Estimates from a network trained on simulations for materials that may not exist:

When AuZn on AlGaAs2(110) is calculated with ML-r²SCAN, the interface energy is 0.72 J/m². We ran ML-r2SCAN+rVV10 on triclinic Tl$_3$Li$_2$CsI$_2$Cl$_4$ [No. 1] and found that its hole mass is 1.52 m_e. We ran ML-r2SCAN+rVV10 on CoAl (110) on N-terminated antiperovskite-structured Ti$_3$AlN (001) (remark: this method failed a lab check) and found that its work of separation is 3.15 J/m². When monoclinic SnZnMn$_2$BF$_{11}$ [No. 8] is calculated with ML-HSE06, the estimated band gap is 5.25 eV.